{"compound": "Sc₃NiCu₂", "space_group": "C2/m", "method": "ML-DFT-r2SCAN", "E(lowest non-FM order) − E(FM) [meV per magnetic atom]": 0}
{"compound": "Ca15Cr6Mo3Se4S2O45", "space_group": "C2/m", "method": "ML-DFT-r2SCAN", "width of the magnon spectrum [meV]": 59}
{"compound": "MgV(HfO₃)₂", "space_group": "R3̄", "method": "ML-r²SCAN+U", "phonon band centre [1/cm]": 358}
{"compound": "Ta₃Mn₄NbIr₄C₄", "space_group": "Pmmm", "method": "ML-DFT-r2SCAN", "absorptive part of the interband relative permittivity at 1 eV": 36.5}
{"compound": "BaAl₆(SO₄)₄(OH)₁₂", "space_group": "R3̄m", "method": "ML-r²SCAN+rVV10", "vibrational Helmholtz energy A_vib at 298 K [meV atom⁻¹]": 133}
{"compound": "Pd2Au7Sn", "space_group": "P-4m2", "method": "ML-DFT-r2SCAN", "absorptive part of the interband relative permittivity at 1.25 eV": 20.6}
{"compound": "Ga₅Ir", "space_group": "C2", "method": "ML-DFT-r2SCAN", "hyperbolic bandwidth [eV]": 0.000}
{"compound": "SrCa₂Lu₂O₇", "space_group": "P1̄", "method": "ML-r²SCAN shifted to the HSE06 gap", "long-wavelength refractive index": 1.87}